Estimated by a model fitted to DFT

Formula  Symmetry  Case  Method  Result
alpha-quartz SiO2  -  Zn_Si-Cu_i pair  ML-estimated HSE06  energy released by the reaction Zn_Si(0) + Cu_i(+1) → Zn_Si–Cu_i(+1) 3.22 eV
2H-WSe2  -  F_Se-V_Se complex  estimated HSE06  energy released by the reaction F_Se(0) + v_Se(0) → F_Se–v_Se(0) 0.5 eV
monoclinic HfO2  -  single Re atom replacing Hf and Sn substituting for Hf on neighbouring sites  ML-estimated HSE06  binding energy (positive if they attract) (between neutral defects) 0.01 eV
silicon  -  first-neighbour pair formed by a single Mg atom replacing Si and P at a site normally held by Si  ML-predicted HSE06  energy released by the reaction Mg_Si(-2) + P_Si(+1) → Mg_Si–P_Si(-1) 1.49 eV
wurtzite ZnO  -  Ta on Zn's site next to a vacancy of Zn  surrogate HSE06  binding energy for all-neutral constituents 5.32 eV
zinc-blende GaAs  -  Se on As's site next to Ta on Ga's site  ML-predicted HSE06  energy lowering upon pairing, Se_As(+1) + Ta_Ga(+1) → Se_As–Ta_Ga(+2) -0.25 eV
CaF2  Fm-3m  nearest-neighbour configuration of the C-on-F substitution and the Mg-on-Ca substitution  ML-predicted HSE06  binding energy (positive if they attract) (C_F(+5) + Mg_Ca(0) → C_F–Mg_Ca(+5)) 0.93 eV
hafnon (HfSiO4)  -  complex of a vacancy left by a missing Si atom and the Na-on-Hf substitution at nearest-neighbour separation  estimated HSE06  reaction energy gain for Na_Hf(-3) + v_Si(-4) → Na_Hf–v_Si(-7) -2.6 eV
cubic Sc2O3  -  Zr occupying one Sc site and the Ti-on-Sc substitution on neighbouring sites  ML-predicted HSE06  neutral complex dissociation energy 0.7 eV
hexagonal GeO2  -  La_Ge-N_O pair  estimated HSE06  binding energy (positive if they attract) (La_Ge(-1) + N_O(-1) → La_Ge–N_O(-2)) -1.13 eV
sinoite (Si2N2O)  -  vacant Si site beside Y substituting for Si  ML-HSE06  binding energy (positive if they attract) (between neutral defects) 2.93 eV
diamond-cubic Ge  Fd-3m  interstitial Cl atom immediately neighbouring the C interstitial  ML-predicted HSE06  E_B (neutral) 1.58 eV
alpha-Al2O3  R-3c  Cu_i defect next to substitutional Fe on the Al site  surrogate HSE06  fixed-charge binding energy (q = -3) 0.65 eV
HfZrO4  Pc  As on Hf's site next to Be on Hf's site, an ordered alloy  ML-predicted HSE06  association energy for As_Hf(-1) + Be_Hf(-2) → As_Hf–Be_Hf(-3) 0.24 eV
rutile SnO2  -  substitutional Cl on the O site in the first coordination shell of the Sr_Sn substitutional defect  surrogate HSE06  binding energy (positive if they attract) (between neutral defects) 3.23 eV
β-Si3N4  -  In on Si's site next to interstitial Be  ML-predicted HSE06  binding energy of the neutral pair 3.51 eV